Calculated results with some random noise added

Within approximate HSE, S on N's site next to interstitial N in wurtzite AlN (P63mc) is found to have a transition level above valence band (+1/0) of 1.59 eV.
C on O's site next to N on O's site in monoclinic ZrO2 (P21/c) was studied in approximate HSE (remark: a level of C_O–N_O may be missing), where its transition level above valence band (+2/+1) equals 3.2 eV.
B on the Si site paired with Mg on the Si site in β-Si3N4 was studied in approximate HSE, where its transition level above valence band (-2/-3) equals 2.7 eV.
Within approximate HSE, F on O's site next to a vacancy of Sn in rutile SnO2 (P42/mnm) (remark: F_O–v_Sn can rearrange into a lower defect) is found to have a transition level above valence band (-2/-3) of 1.84 eV.
A F self-interstitial paired with a F self-interstitial in cubic CaF2 was studied in approximate HSE, where its transition level above valence band (+1/0) equals 0.87 eV.
Within approximate HSE, La on the Al site paired with Ti on the Al site in sapphire (Al2O3) is found to have a transition level above valence band (-1/-2) of 8.49 eV.
Within approximate HSE, Al on the B site paired with a B vacancy in h-BN (remark: Al_B–v_B(-2) has rearranged away from the named sites) is found to have a transition level above valence band (-1/-2) of 3.27 eV.
Within approximate HSE, Mg on the Zn site paired with a Zn vacancy in wurtzite ZnO (No. 186) is found to have a transition level above valence band (+1/0) of 0.83 eV.